PrHoFe2O6 (R3c) by ML-r2SCAN+U (remark: without LO-TO splitting) -> highest phonon wavenumber at q = 0 (without LO–TO splitting) 685 cm^-1
AgCuAl2Te4 (I-4, tetragonal) by ML-r2SCAN+rVV10 (remark: without LO-TO splitting) -> highest phonon wavenumber at q = 0 (without LO–TO splitting) 323 cm^-1
Zn4Cd3HgO8 (C2) by ML-r2SCAN (remark: without LO-TO splitting) -> highest phonon wavenumber at q = 0 (without LO–TO splitting) 540 cm^-1
MnBi2Se4 (C2/m) by ML-r2SCAN+rVV10 (remark: without LO-TO splitting) -> highest phonon wavenumber at q = 0 (without LO–TO splitting) 207 cm^-1
GeNb3S6 (P63/mcm, hexagonal) by ML-r2SCAN (remark: without LO-TO splitting) -> highest phonon wavenumber at q = 0 (without LO–TO splitting) 393 cm^-1
HgZn3S4 (Pmn21, orthorhombic) by ML-r2SCAN (remark: without LO-TO splitting) -> highest phonon wavenumber at q = 0 (without LO–TO splitting) 332 cm^-1
RbRhH4 (P-62m, hexagonal) by ML-r2SCAN (remark: without LO-TO splitting) -> highest phonon wavenumber at q = 0 (without LO–TO splitting) 2062 cm^-1
Y3Lu2Ga3O12 (Ia-3d, cubic) by ML-r2SCAN+U (remark: without LO-TO splitting) -> highest phonon wavenumber at q = 0 (without LO–TO splitting) 732 cm^-1
SmP5O14 (P21/c, monoclinic) by ML-PBE0 (remark: without LO-TO splitting) -> highest phonon wavenumber at q = 0 (without LO–TO splitting) 1433 cm^-1
Lu2ScN3 (P-3m1) by ML-B3LYP (remark: without LO-TO splitting) -> highest phonon wavenumber at q = 0 (without LO–TO splitting) 597 cm^-1
Mg5I2O12 (I4/m, tetragonal) by ML-r2SCAN+U (remark: without LO-TO splitting) -> highest phonon wavenumber at q = 0 (without LO–TO splitting) 793 cm^-1
ZrHgP2 (P4/nmm, tetragonal) by ML-r2SCAN (remark: without LO-TO splitting) -> highest phonon wavenumber at q = 0 (without LO–TO splitting) 330 cm^-1
CdAlSbSe (Pmn21) by ML-r2SCAN+rVV10 (remark: without LO-TO splitting) -> highest phonon wavenumber at q = 0 (without LO–TO splitting) 350 cm^-1
Ra2LuVO6 (R-3m) by ML-PBE0 (remark: without LO-TO splitting) -> highest phonon wavenumber at q = 0 (without LO–TO splitting) 793 cm^-1
ScFeSi (P4/nmm, tetragonal) by ML-r2SCAN (remark: without LO-TO splitting) -> highest phonon wavenumber at q = 0 (without LO–TO splitting) 368 cm^-1
CsLiTlI3 (Cmcm, orthorhombic) by ML-r2SCAN+rVV10 (remark: without LO-TO splitting) -> highest phonon wavenumber at q = 0 (without LO–TO splitting) 295 cm^-1